Source of all values: a machine-learned model estimating the named method's output, not calculations or measurements. Some random noise has been added.

Result for In (101) on rock salt-structured HfC (110) with C at a dose of 6.1e14 cm^-2 where the two meet (remark: not checked against measurements), ML-r²SCAN level, impurity-modified work of separation: about 0.70 J/m2.
With exchange and correlation described by ML-r²SCAN, the film-substrate work of separation (including relaxation, with the impurity remaining on the surface where it is more stable) for a film of Co (0001) on molybdenum disilicide-structured WSi2 (001) with C at 13.0 atoms per nm² at the interface (remark: not checked against measurements) is 2.4 J/m2.
When Cu (111)/B-terminated aluminium diboride-structured TaB2 (0001) with P at 0.38 monolayer coverage between film and substrate (remark: this method has passed no lab check, and failed one on pairs that react) is treated with ML-r2SCAN+rVV10, the relaxed work of separation (cost per unit area of detaching the film, with the impurity on the more favourable face) is 1.6 J/m2.
With the ML-r²SCAN functional, the relaxed adhesion energy (work per area to split the interface, minimized over which surface keeps the impurity) for the Cu (111)-on-zircon-structured HfSiO4 (101) interface carrying 0.44 ML of Cl (remark: not checked against measurements) works out to 0.3 J/m2.
